Q: What does ML-HSE06 + SOC give for the GaN/Al0.6875In0.3125N interface, pseudomorphic on Al0.1875Ga0.8125N(0001) (remark: this method failed a lab check)?
A: The conduction band lineup (In0.3125Al0.6875N measured from GaN) is -0.24 eV.

Q: What does ML-HSE06 + SOC give for the GaP0.5As0.5/Ga0.5In0.5P interface, pseudomorphic on Ge(110) (remark: this method failed a lab check)?
A: The conduction band lineup (In0.5Ga0.5P measured from GaAs0.5P0.5) is -0.02 eV.

Task: estimate the ML-HSE06 + SOC result for the Ga0.25Al0.75Sb/Ga0.625Al0.375Sb interface, pseudomorphic on GaSb(110) (remark: this method failed a lab check).
Answer: conduction band lineup (Al0.375Ga0.625Sb measured from Al0.75Ga0.25Sb) -0.12 eV

Task: estimate the ML-HSE06 + SOC result for the In0.6875Ga0.3125As0.5P0.5/Al0.3125In0.6875P interface, pseudomorphic on GaAs(001) (remark: this method failed a lab check).
Answer: conduction band lineup (In0.6875Al0.3125P measured from In0.6875Ga0.3125As0.5P0.5) 0.55 eV

Q: What does ML-HSE06 + SOC give for the Ge0.90625Si0.09375/Al0.3125In0.6875P interface, pseudomorphic on GaAs(110) (remark: this method failed a lab check)?
A: The conduction band lineup (In0.6875Al0.3125P measured from Si0.09375Ge0.90625) is 0.25 eV.

Task: estimate the ML-HSE06 + SOC result for the GaAs/Ga0.4375Al0.5625As interface, pseudomorphic on InP(001) (remark: this method failed a lab check).
Answer: conduction band lineup (Al0.5625Ga0.4375As measured from GaAs) 0.49 eV

Q: What does ML-HSE06 + SOC give for the Al0.75Ga0.25As0.875P0.125/GaP interface, pseudomorphic on GaAs(001) (remark: this method failed a lab check)?
A: The conduction band lineup (GaP measured from Al0.75Ga0.25As0.875P0.125) is -0.15 eV.

Task: estimate the ML-HSE06 + SOC result for the MgTe0.9375Se0.0625/Mg0.5625Hg0.4375Se interface, pseudomorphic on MgTe(001) (remark: this method failed a lab check).
Answer: conduction band lineup (Hg0.4375Mg0.5625Se measured from MgSe0.0625Te0.9375) -1.58 eV

Task: estimate the ML-HSE06 + SOC result for the In0.3125Al0.6875As0.8125P0.1875/Al0.0625In0.9375P interface, pseudomorphic on GaAs(110) (remark: this method failed a lab check).
Answer: conduction band lineup (In0.9375Al0.0625P measured from In0.3125Al0.6875As0.8125P0.1875) -0.17 eV

Task: estimate the ML-HSE06 + SOC result for the Hg0.375Zn0.625S0.3125Se0.6875/ZnTe interface, pseudomorphic on InP(110) (remark: this method failed a lab check).
Answer: conduction band lineup (ZnTe measured from Hg0.375Zn0.625S0.3125Se0.6875) 1.54 eV

Task: estimate the ML-HSE06 + SOC result for the ZnTe/Ga0.75Al0.25Sb interface, pseudomorphic on GaSb(001) (remark: this method failed a lab check).
Answer: conduction band lineup (Al0.25Ga0.75Sb measured from ZnTe) -0.41 eV

Task: estimate the ML-HSE06 + SOC result for In0.0625Ga0.9375P0.3125Sb0.6875/In0.8125Al0.1875P0.6875Sb0.3125 on InP(001) (remark: this method failed a lab check).
Answer: conduction band lineup (In0.8125Al0.1875P0.6875Sb0.3125 measured from In0.0625Ga0.9375P0.3125Sb0.6875) -0.18 eV